Estimated by a model fitted to DFT

{"formula": "tetragonal Pt₂Si(101) on top of tetragonal CdAs₂(100)", "xc": "ML-predicted r2SCAN+rVV10", "remark": "this method failed a lab check: work of separation", "work of interfacial separation [J/m^2]": 1.41}
{"formula": "hexagonal VB₂(101̄1) on top of cubic TiC(100)", "xc": "ML-predicted r2SCAN+rVV10", "work of interfacial separation [J/m^2]": 2.46}
{"formula": "RuAl(110) in contact with MoB₂(011̄2) (rhombohedral MoB₂ type)", "xc": "ML-predicted r2SCAN+rVV10", "remark": "this method has passed no lab check, and failed one on pairs that react", "work of separation (WoS) [J/m^2]": 3.94}
{"formula": "orthorhombic Cr₃C₂(001) on top of cubic PrMg(100)", "xc": "ML-predicted r2SCAN+rVV10", "work of interfacial separation [J/m^2]": 3.44}
{"formula": "cubic YNi₂(110) on top of cubic SrTl(111)", "xc": "ML-predicted r2SCAN+rVV10", "work of interfacial separation [J/m^2]": 2.09}
{"formula": "tetragonal ThOSe(001) on top of orthorhombic SiSe₂(110)", "xc": "ML-predicted r2SCAN+rVV10", "work of interfacial separation [J/m^2]": 0.19}
{"formula": "orthorhombic PdGe(101) on top of orthorhombic AlO₂H(100)", "xc": "ML-predicted r2SCAN+rVV10", "remark": "this method failed a lab check: work of separation", "work of interfacial separation [J/m^2]": 0.49}
{"formula": "cubic Fe(110) on top of orthorhombic SrNbO₃(100)", "xc": "ML-predicted r2SCAN+rVV10", "work of interfacial separation [J/m^2]": 2.9}
{"formula": "cubic Rh₂P(111) on top of cubic NdHg(110)", "xc": "ML-predicted r2SCAN+rVV10", "work of interfacial separation [J/m^2]": 2.62}
{"formula": "P213 CoSi(100) on Cmcm Zr3AlN(001)", "xc": "ML-predicted r2SCAN+rVV10", "work of interfacial separation [J/m^2]": 3.55}
{"formula": "orthorhombic FeP₂(001) on top of orthorhombic CaSc₂O₄(100)", "xc": "ML-predicted r2SCAN+rVV10", "work of interfacial separation [J/m^2]": 0.87}
{"formula": "rhombohedral Ti₅Al₂C₃(0001) on top of cubic Al(111)", "xc": "ML-predicted r2SCAN+rVV10", "work of interfacial separation [J/m^2]": 3.49}